trigonal AgTeSbO<sub>6</sub> in P-31c, No. 163 by ML-r²SCAN => mean electron mass 0.32 m_e